| Crystal | Space group | Method | Remark | Minimal lattice thermal conductivity (k_min) [W m-1 K-1] |
|---|---|---|---|---|
| tetragonal Mg15Zn5Ga6Ni4Ag4 | I4/mmm, no. 139 | ML-r2SCAN | probably metallic, and in good metals electrons carry most of the heat | 0.9 |
| orthorhombic Ca5LaGa6 | Cmmm, no. 65 | ML-r2SCAN | probably metallic, and in good metals electrons carry most of the heat | 0.61 |
| CaLa2Ru | R-3m | ML-r2SCAN | probably metallic, and in good metals electrons carry most of the heat | 0.29 |
| orthorhombic LaPdSn | Pnma, no. 62 | ML-r2SCAN | probably metallic, and in good metals electrons carry most of the heat | 0.51 |
| Cu3ZnV4O14 | P1 | ML-r2SCAN | - | 1.1 |
| cubic MgHg3O4 | P-43m, no. 215 | ML-r2SCAN+rVV10 | probably metallic, and in good metals electrons carry most of the heat | 0.51 |
| orthorhombic Ba2LaSi4 | Immm, no. 71 | ML-r2SCAN | probably metallic, and in good metals electrons carry most of the heat | 0.62 |
| Ti3Zr2Si3 | P3m1 | ML-r2SCAN | probably metallic, and in good metals electrons carry most of the heat | 1.3 |
| Mn7Nb2V4Ga4Pt4 | Ibam | ML-r2SCAN | probably metallic, and in good metals electrons carry most of the heat | 0.9 |
| tetragonal Zr2SiAsGe2 | P-4m2, no. 115 | ML-r2SCAN+rVV10 | probably metallic, and in good metals electrons carry most of the heat | 1.0 |
| CsSi4O3N2H4I | P-1 | ML-r2SCAN | - | 0.68 |
| rhombohedral ScI3 | R-3, no. 148 | ML-r2SCAN+rVV10 | - | 0.26 |
| rhombohedral Sr16Si9Ge3O40 | R-3, no. 148 | ML-r2SCAN+U | - | 1.3 |
| tetragonal ZrCu15Si8Ni15Ag | P4/mmm, no. 123 | ML-r2SCAN | probably metallic, and in good metals electrons carry most of the heat | 1.3 |
| monoclinic ZrFe2Os4N | P2, no. 3 | ML-r2SCAN | probably metallic, and in good metals electrons carry most of the heat | 1.1 |
| orthorhombic Ca3ZrP4 | Cmmm, no. 65 | ML-r2SCAN | probably metallic, and in good metals electrons carry most of the heat | 1.0 |